| Crystal | Symmetry | Case | Theory | γ_surf [J m-2] |
|---|---|---|---|---|
| MgSeO4 | I41/a | (001) surface | ML-r2SCAN+rVV10 | 0.64 |
| Ta8Ga4Cu3Rh2 | I-4m2 | (116) surface | ML-r2SCAN+rVV10 | 2.59 |
| GaPt2 | I4/mcm | (112) facet | ML-r2SCAN meta-GGA | 1.51 |
| As2CoPd2 | I4/mmm | (102) facet | ML-r2SCAN meta-GGA | 0.71 |
| Hf5Pt | Cmmm | (221) facet | ML-r2SCAN meta-GGA | 1.85 |
| Sr2MnS3 | Pmn21 | (120) surface | ML-r2SCAN meta-GGA | 0.60 |
| Co14FeGa | Amm2 | (001) facet | ML-r2SCAN meta-GGA | 2.17 |
| La5Sc2 | C2/c | (100) facet | ML-r2SCAN meta-GGA | 0.82 |
| AlCa2HfOs4Sn4 | P3m1 | (10-10) facet | ML-r2SCAN meta-GGA | 1.35 |
| Ba3Cu2ErO9 | P63/mmc | (10-13) facet | ML-r2SCAN meta-GGA | 0.87 |
| MoN4SiZn2 | R3m | (01-12) facet | ML-r2SCAN meta-GGA | 2.01 |
| O24RbSi8V6 | C2/m | (20-1) facet | ML-r2SCAN meta-GGA | 0.36 |
| B12HfLu9PbScSe36 | P3 | (10-10) facet | ML-r2SCAN meta-GGA | 0.43 |
| Al5Mn6 | Cmmm | (100) facet | ML-r2SCAN meta-GGA | 1.58 |
| CaO4Pt2 | P42/mmc | (001) facet | ML-r2SCAN meta-GGA | 1.05 |
| O12Pt3Si2Zr | P21 | (110) facet | ML-r2SCAN meta-GGA | 1.40 |
| Fe2NiW | P4/mmm | (111) facet | ML-r2SCAN meta-GGA | 2.55 |
| Mg2AgCa | P4/mmm | (001) surface | ML-r2SCAN meta-GGA | 0.67 |
| AlCd2S2Sb | Cmc21 | (111) facet | ML-r2SCAN+rVV10 | 0.56 |
| Cu8GeSe6 | Pna21 | (110) facet | ML-r2SCAN meta-GGA | 0.24 |
| Ag6Cu23PtY6 | P3m1 | (10-12) facet | ML-DFT (PBEsol) | 1.53 |
| La2Yb2O | P4/mmm | (211) surface | ML-r2SCAN+rVV10 | 1.06 |
| BeCd3Te4 | P-43m | (110) facet | ML-r2SCAN meta-GGA | 0.28 |
| Pu24SiPtRhO51 | Pc | (101) surface | ML-DFT (PBEsol) | 1.06 |